Machine-learning estimates (not first-principles results)

We ran ML-DFT-r2SCAN on monoclinic RaPt₂S₄ (P2₁/m) (remark: without LO-TO splitting) and found that its ω_max(Γ) is 455 1/cm.

We ran ML-DFT-r2SCAN on Li3Ti2Cd2AgS8 (R3m) (remark: without LO-TO splitting) and found that its ω_max(Γ) is 410 1/cm.